About these data: all values are estimated by a machine-learned model of the named method and are neither calculated nor measured. Some random noise has been added.

Going by ML-estimated HSE06, the binding energy (positive if they attract) (between neutral defects) for the Fe(Ge)–Fe(Si) pair in zinc-blende Si₀.₅Ge₀.₅ (#216, an ordered alloy) should be about 1.0 eV.
Density functional theory with ML-estimated HSE06 puts the binding energy (positive if they attract) (between neutral defects) for S on Ge's site next to interstitial Co in zinc-blende SiGe (F-43m, an ordered alloy) at 1.2 eV.
As for the complex formed by a substitutional H dopant and the N interstitial (H_Ge–N_i) in diamond-cubic Ge (Fd-3m, #227), the pair binding energy for neutral pair from neutral constituents (isolated defects minus complex) with ML-estimated HSE06 comes out at 2.4 eV.
Estimated neutral-interstitial binding energy for an extra ruthenium atom between lattice sites attached to the vacancy-centred As2V cluster in Si-I (ML-estimated HSE06): 2.6 eV.
As for a substitutional nickel atom next to iron at an interstitial site (Ni_Ge–Fe_i) in Ge, the pairing energy (neutral pair from neutral constituents, positive if bound) with ML-estimated HSE06 comes out at about 1.4 eV.
The ML-estimated HSE06 functional places the E_bind for neutral pair from neutral constituents (positive = bound) for the niobium-titanium pair (Nb_Ge–Ti_i) in α-germanium at about 1.8 eV.
What does ML-estimated HSE06 give for the cluster binding energy (isolated neutral vacancy and dopants minus the neutral cluster) of a vacancy decorated with one C and one Al on adjacent substitutional sites in α-Ge? 0.62 eV.
